A fitted model's guesses for known or invented materials (not calculations):

Task: estimate the ML-r2SCAN+U shifted to the HSE06 gap result for AsP4O12 in C2/m.
Answer: direct absorption onset at α = 10 μm⁻¹ 2.82 eV

Q: What does ML-r2SCAN shifted to the HSE06 gap give for CsTl(SO4)2 in P1?
A: The direct absorption onset at α = 10 μm⁻¹ is 4.47 eV.

Q: What does ML-r2SCAN+U shifted to the HSE06 gap give for Li14Ge2O9 in P-3?
A: The direct absorption onset at α = 10 μm⁻¹ is 4.35 eV.

Q: What does ML-r2SCAN shifted to the HSE06 gap give for Y3PO7 in Cmcm?
A: The direct absorption onset at α = 10 μm⁻¹ is 6.94 eV.

Q: What does ML-r2SCAN+U shifted to the HSE06 gap give for Mn2V2BiSb2PdO13 in R-3?
A: The direct absorption onset at α = 10 μm⁻¹ is 2.96 eV.

Task: estimate the ML-r2SCAN+rVV10 shifted to the HSE06 gap result for C10H12ClN5O3 in P21.
Answer: direct absorption onset at α = 10 μm⁻¹ 4.26 eV

Q: What does ML-r2SCAN shifted to the HSE06 gap give for Zn2LaCeAs2O2 in P4mm?
A: The direct absorption onset at α = 10 μm⁻¹ is 3.54 eV.

Q: What does ML-r2SCAN+rVV10 shifted to the HSE06 gap give for Nb3YO2F13 in Pm?
A: The direct absorption onset at α = 10 μm⁻¹ is 1.92 eV.

Q: What does ML-r2SCAN+rVV10 shifted to the HSE06 gap give for ZnDyRbTe3 in Cmcm?
A: The direct absorption onset at α = 10 μm⁻¹ is 2.94 eV.

Q: What does ML-r2SCAN+rVV10 shifted to the HSE06 gap give for MnMgCs4P4O12 in R-3m?
A: The direct absorption onset at α = 10 μm⁻¹ is 7.33 eV.

Task: estimate the ML-r2SCAN shifted to the HSE06 gap result for BaCa3TiSi3O12 in P4/mmm.
Answer: direct absorption onset at α = 10 μm⁻¹ 5.28 eV

Q: What does ML-r2SCAN+rVV10 shifted to the HSE06 gap give for Rb5MnSb2 in R-3m?
A: The direct absorption onset at α = 10 μm⁻¹ is 1.89 eV.

Q: What does ML-r2SCAN shifted to the HSE06 gap + spin-orbit coupling give for BeHg3Te4 in P-43m?
A: The direct absorption onset at α = 10 μm⁻¹ is 1.85 eV.

Task: estimate the ML-r2SCAN+rVV10 shifted to the HSE06 gap result for C16H20N2 in P21/c.
Answer: direct absorption onset at α = 10 μm⁻¹ 4.27 eV

Q: What does ML-r2SCAN shifted to the HSE06 gap give for MoCdRa2O6 in Fm-3m?
A: The direct absorption onset at α = 10 μm⁻¹ is 4.16 eV.

Q: What does ML-r2SCAN+U shifted to the HSE06 gap give for Sr3C2Ge4O14 in C2?
A: The direct absorption onset at α = 10 μm⁻¹ is 6.18 eV.

Q: What does ML-r2SCAN shifted to the HSE06 gap give for thallium(III) fluoride in Pnma?
A: The direct absorption onset at α = 10 μm⁻¹ is 4.24 eV.

Q: What does ML-r2SCAN shifted to the HSE06 gap give for Ga3ScNdN5 in P-1?
A: The direct absorption onset at α = 10 μm⁻¹ is 3.83 eV.

Q: What does ML-r2SCAN shifted to the HSE06 gap give for Rb3HgF6 in P21/c?
A: The direct absorption onset at α = 10 μm⁻¹ is 2.10 eV.

Task: estimate the ML-r2SCAN+rVV10 shifted to the HSE06 gap result for InCd2NaS4 in I-42m.
Answer: direct absorption onset at α = 10 μm⁻¹ 3.61 eV

Q: What does ML-r2SCAN+rVV10 shifted to the HSE06 gap give for Tc12GaI25 in P-1?
A: The direct absorption onset at α = 10 μm⁻¹ is 1.77 eV.

Task: estimate the ML-r2SCAN+rVV10 shifted to the HSE06 gap result for CdPb2Br6 in P-31m.
Answer: direct absorption onset at α = 10 μm⁻¹ 4.33 eV

Task: estimate the ML-r2SCAN+rVV10 shifted to the HSE06 gap result for In2Rb2Te3 in C2/m.
Answer: direct absorption onset at α = 10 μm⁻¹ 2.39 eV

Task: estimate the ML-r2SCAN shifted to the HSE06 gap result for K2HoMoO8P in Ibca.
Answer: direct absorption onset at α = 10 μm⁻¹ 5.98 eV

Q: What does ML-r2SCAN+rVV10 shifted to the HSE06 gap give for ScBa2Br7 in P21/c?
A: The direct absorption onset at α = 10 μm⁻¹ is 4.62 eV.

Q: What does ML-r2SCAN+rVV10 shifted to the HSE06 gap give for InMg2LiTe4 in Pmn21?
A: The direct absorption onset at α = 10 μm⁻¹ is 3.23 eV.

Q: What does ML-r2SCAN shifted to the HSE06 gap give for VTaZr3CaO8 in P-1?
A: The direct absorption onset at α = 10 μm⁻¹ is 1.87 eV.

Q: What does ML-r2SCAN+U shifted to the HSE06 gap give for RhMnLiO4 in P3121?
A: The direct absorption onset at α = 10 μm⁻¹ is 2.74 eV.

Q: What does ML-r2SCAN+rVV10 shifted to the HSE06 gap give for NpRb2Br4Cl2 in C2/m?
A: The direct absorption onset at α = 10 μm⁻¹ is 4.34 eV.

Task: estimate the ML-r2SCAN+rVV10 shifted to the HSE06 gap result for C20H16Br2CuN8In2 in P-1.
Answer: direct absorption onset at α = 10 μm⁻¹ 4.51 eV

Task: estimate the ML-r2SCAN+rVV10 shifted to the HSE06 gap result for MnPbSrO3 in Cmcm.
Answer: direct absorption onset at α = 10 μm⁻¹ 3.14 eV

Task: estimate the ML-r2SCAN+rVV10 shifted to the HSE06 gap result for C10H4F2 in P21/c.
Answer: direct absorption onset at α = 10 μm⁻¹ 3.76 eV